Estimates, from a fitted model

For each compound: ML-estimated formation enthalpy [eV atom⁻¹]; ML-estimated volume per atom [Å³]; ML-estimated heat conductivity [W/(m K)]; ML-estimated characteristic Debye temperature [kelvins]
SrRbSeF: -2.7 27 1.8 233
orthorhombic Hg₃GeBr₂ (Cmc2₁): -0.38 29 0.42 112
trigonal Dy₂SSe₂ (P3̄m1): -2.2 25 2.3 245
Mo₃B: -0.26 12.9 39 547
Ru₄Tl: 0.28 15.1 18 300
Ce₅Ni₂: -0.24 27 0.9 154
Fe₂Mo₂O₇: -1.8 12.4 3.3 402
BeI₁.₈Br₀.₂: -0.73 33 1.8 142
YIn₂: -0.56 25 16 230
Mo₃O₂: -1.0 12.0 14 431
Se4Sb3: -0.25 28 0.9 176
CaCd₃O₄: -1.8 13.2 4.8 387
CaSn₂: -0.51 29 11 230
Na₃WO₃: -1.8 14.3 2.8 343
TiPt₄: -0.62 15.0 29 294
trigonal Na₂SO₂ (P3̄m1): -1.7 14.9 2.5 388
Ba₈Se₉: -2.3 36 5.0 204
ZrBr2: -1.5 25 4.4 215
CaCrGe₂O₆: -2.4 11.8 4.7 512
Bi₇IO₁₀: -1.2 18.5 0.9 197
K3Ba2YO7: -2.3 18.4 1.3 298
BaMg₃: -0.08 31 15 253
K₄CdBr₆: -1.8 33 0.64 151
nickel dihydride: 0.01 5.8 40 589
Ge₂Pd₃Se₁₀: -0.30 24 5.2 181
Ni₄Ge₂O₇(OLi)₂: -1.7 10.0 6.5 562
Cu₃BiSe₃: -0.25 21 0.48 169
SrFe(SiO₃)₂: -3.0 12.0 3.1 508
Sr₃Li₆Ta₂Br₆O₂₆: -1.5 13.9 1.0 318
Ni2FeSn: -0.19 13.3 33 275
HfS₂Br₁₂: -0.57 33 0.70 116
KIO₂Br₂: -0.9 25 0.53 143